Estimates, from a fitted model

# ML-estimated energy gap [electron volts]; ML-estimated thermal conductivity [W/(m K)]; ML-estimated bulk modulus [GPa]; ML-estimated volume per atom [Å³/atom]; ML-estimated dielectric constant
CuCdGeS3 = 2.03, 1.3, 70, 20.8, 10.6
Cu2La4Se12SnSr3 = 1.68, 0.69, 49.8, 26.3, 15.7
Cs2Sr3(P2O7)2 = 6.60, 1.2, 42.1, 16.60, 7.7
Sn0.12Pb0.88Se = 0.09, 1.2, 52, 28.6, 292
cubic As4K8Ti (Fd-3m) = 0.86, 0.9, 18.8, 33.9, 9.9
Ba2ClN = 2.01, 1.3, 43.2, 27.5, 28.1
Se0.4O0.6 = 3.82, 2.8, 26.2, 15.99, 9.4
Mn0.97Hg0.03Se = 2.94, 3.6, 48.6, 24.0, 10.0
Dy3GaSe6 = 2.01, 1.0, 64, 25.3, 14.1
Al0.9In0.1N = 4.96, 19, 193, 10.90, 9.7
LiInI2Br2O12 = 4.35, 1.1, 27.3, 15.24, 10.0
Ag2EuGeSe4 = 1.76, 0.56, 40.2, 25.2, 12.8
CsAl0.2Ga0.8Se2 = 2.78, 0.72, 18.2, 33.3, 7.8
BaY2S4 = 2.95, 1.9, 65, 25.4, 13.3
Rb2Mo2.25Os6.75S11 = 1.10, 3.9, 49.9, 20.6, 11.1
In0.94Al0.06Se = 1.35, 4.0, 32.4, 28.4, 10.5